## CsMoS2 (P-1, #2), (101) surface
ML-r2SCAN meta-GGA results
ionization potential: 2.51 eV

## SrTb2S4 (Pna2_1, #33), (011) surface
ML-r2SCAN meta-GGA results
remark: 4f levels left out
ionization potential: 5.59 eV

## Ca2NpN3 (Cmcm, #63), (111) surface
ML-r2SCAN meta-GGA results
ionization potential: 2.69 eV

## Na4Mg2Al20O33F2 (R-3m, #166), (0001) surface
ML-r2SCAN meta-GGA results
ionization potential: 6.11 eV

## Fr3MoF8 (I-42m, #121), (101) surface
ML-r2SCAN+U+rVV10 results
ionization potential: 4.94 eV

## KCuSnTe2 (Pnma, #62), (001) surface
ML-r2SCAN+rVV10 results
ionization potential: 3.61 eV

## SrGa2O4 (Fd-3m), (311) surface
ML-r2SCAN+rVV10 results
ionization potential: 4.98 eV

## LiScTe2 (R-3m, #166), (0001) surface
ML-r2SCAN meta-GGA results
ionization potential: 3.81 eV

## SrLu2Se4 (Pnma), (100) surface
ML-r2SCAN meta-GGA results
ionization potential: 4.81 eV

## Sr3H5Cl (Cmcm), (010) surface
ML-r2SCAN+rVV10 results
ionization potential: 4.93 eV

## GaV3O9 (C2/c, #15), (10-1) surface
ML-r2SCAN meta-GGA results
ionization potential: 8.62 eV

## KHf4Nb2N9 (C2/m, #12), (001) surface
ML-r2SCAN meta-GGA results
ionization potential: 3.53 eV

## Cs4NaNp3O12 (Immm), (112) surface
ML-r2SCAN meta-GGA results
ionization potential: 4.09 eV

## Fr2KRhF6 (Fm-3m, #225), (110) surface
ML-r2SCAN meta-GGA results
ionization potential: 4.91 eV

## Sc2GaN3 (Pmn2_1, #31), (100) surface
ML-r2SCAN meta-GGA results
ionization potential: 4.31 eV

## CuGeO3 (R-3, #148), (10-11) surface
ML-r2SCAN+U+rVV10 results
ionization potential: 6.90 eV